Machine-learning estimates

Sr3Ga2P4 (C2/c, #15), germanium on the gallium site | ML-HSE06 (remark: further charges may be stable) | (0/+) level relative to the valence band maximum: 1.46 eV
MgFeOS (Pnma, #62), at 300 kelvin | ML-r2SCAN | κL (isotopically pure): 7.6 W/(m K)
Ca5PtMg2 (Pbam, #55) | ML-r2SCAN | predicted energy band gap: 0.00 eV
PdSe2O5 (C2/c, #15), carbon on the selenium site | an ML model of the study of a defect (r2SCAN+rVV10, against HSE06's band edges, with one trapped carrier's self-interaction removed) (remark: further charges may be stable) | formation energy of the defect with the Fermi level at mid-gap, under growth conditions that favour it: 2.57 eV
La2Sm3Tl5Si5 (Cmcm, #63) | ML-r2SCAN+rVV10 (remark: 4f levels left out) | predicted energy band gap: 0.00 eV
ordered CaTe0.5S0.5 (R3m, #160) | ML-r2SCAN+rVV10 | predicted energy band gap: 2.44 eV
amorphous TiO2/B2O3-doped SiO2 (5.2 mol% TiO2 and 4.7 mol% B2O3) | ML-r2SCAN (remark: a learned potential made the glass) | static dielectric constant ε0: 3.90
BaSrAlSbO6 (F-43m) | ML-r2SCAN | εs: 17.8
UH12C8O6 (P-1, #2) | ML-r2SCAN+rVV10 | hole effective mass mh*: 6.2 m0
amorphous Se68Ga27As5 | ML-r2SCAN+rVV10 (remark: a learned potential made the glass) | E-modulus: 23.9 GPa
HfGe2N (Cmc2_1, #36), (0 1 0) surface | ML-RPBE | oxygen adsorption energy calculated with the RPBE functional: 0.14 eV
Cs6Sn2PN3 (I4mm, #107) | ML-r2SCAN | shear modulus: 8.0 GPa
CaWO4 (C2/c, #15) | ML-HSE06 | predicted energy band gap: 5.30 eV
amorphous Ni77Si23 oxide | ML-r2SCAN (remark: a learned potential made the glass) | static dielectric constant ε0: 9.7
Mg2Al2Te2SeS2 (P-3m1, #164), nitrogen on the selenium site | ML-r2SCAN+rVV10 with HSE06 band edges (remark: further charges may be stable) | acceptor ionization energy (-/0): 0.27 eV
Mn2RhGa4O12 (C2, #5) | ML-r2SCAN+U+rVV10 | shear modulus: 72 GPa
NaLuS2(10-11)/CdP2(100) stack | ML-r2SCAN+rVV10 with HSE06 band edges | valence band offset (NaLuS2 relative to CdP2): -1.24 eV
CdTe(001)–BaGe interface | ML-r2SCAN with HSE06 band edges (remark: this method failed a lab check) | n-type Schottky barrier height: -0.18 eV
Cr3CoP4 (Pm, #6) | ML-r2SCAN | plasma frequency: 1.86 eV
BaSrAu2Ga2 (P-3m1, #164) | ML-r2SCAN | predicted energy band gap: 0.00 eV
interface of AlAs0.3125Sb0.6875 with In0.1875Ga0.8125As0.875P0.125 on InP(001) | ML-HSE06+SOC (remark: this method failed a lab check) | conduction band offset (In0.1875Ga0.8125As0.875P0.125 relative to AlAs0.3125Sb0.6875): -0.71 eV
Ti3Fe3CoSn2Pd (P1, #1), (1 -1 1) surface | ML-r2SCAN | surface energy σ: 1.85 J/m2
Pd (Fm-3m, #225), Ga as a dilute alloying solute | ML-r2SCAN | solution enthalpy referenced to the pure solute element: -2.02 eV
RbSmW2O8 (C2, #5), (1 0 0) surface | ML-r2SCAN+rVV10 | surface energy σ: 0.80 J/m2
Mn2CrO4 (P-1, #2) | ML-r2SCAN+U | bulk modulus: 158 GPa
LaTiF7 (P2_1/c, #14) | ML-r2SCAN | E_f: -3.92 eV per atom
LaInO3(110)/hexagonal MoTe2(0001) stack | ML-r2SCAN+rVV10 with HSE06 band edges | valence band offset (LaInO3 relative to MoTe2): -1.30 eV
interface of In0.4375Ga0.5625As with Al0.4375Ga0.5625Sb on GaAs(001) | ML-HSE06+SOC (remark: this method failed a lab check) | conduction band offset (Al0.4375Ga0.5625Sb relative to In0.4375Ga0.5625As): 0.41 eV
Al3Sc(111) bonded to Sr-terminated SrZrO3(101) | ML-r2SCAN+rVV10 (remark: this method failed a lab check) | ideal work of separation (W_sep): 1.12 J/m2
RhAs3 (Im-3), neutral Rh vacancy, Rh-rich | ML-r2SCAN | defect formation energy: 3.90 eV
amorphous SiO2-ZnO-Y2O3 (molar ratio 67.4:29:3.6) | ML-r2SCAN (remark: a learned potential made the glass) | static dielectric constant ε0: 6.47
amorphous Pb51Sb37In12 | ML-r2SCAN+rVV10 (remark: a learned potential made the glass) | per-atom formation energy: 0.01 eV per atom